1. amorphous Hf73Zr16Ti11 oxide: ML-DFT-r2SCAN (remark: a learned potential made the glass) DC dielectric constant 20.8
2. amorphous Si95Ba5 oxynitride with 37% N: ML-DFT-r2SCAN (remark: a learned potential made the glass) DC dielectric constant 6.13
3. glassy La₂₁.₆Zr₁₁Y₅.₃O₆₂.₂: ML-DFT-r2SCAN (remark: a learned potential made the glass) DC dielectric constant 24.5
4. glassy Bi₂₈Pb₁₅.₁O₅₇: ML-DFT-r2SCAN (remark: a learned potential made the glass) DC dielectric constant 22.0
5. glassy SiTe (atomic ratio Si:Te = 42:58): ML-DFT-r2SCAN (remark: a learned potential made the glass) DC dielectric constant 10.9
6. glassy Sc₃₁.₄Lu₁₃.₅O₃₀.₉N₂₄.₃: ML-DFT-r2SCAN (remark: a learned potential made the glass) DC dielectric constant 21.9
7. glassy MgAsSe (atomic ratio Mg:As:Se = 26:30:44): ML-DFT-r2SCAN (remark: a learned potential made the glass) DC dielectric constant 12.1
8. amorphous Fe56Si44 oxynitride with 27% N: ML-DFT-r2SCAN (remark: a learned potential made the glass) DC dielectric constant 9.8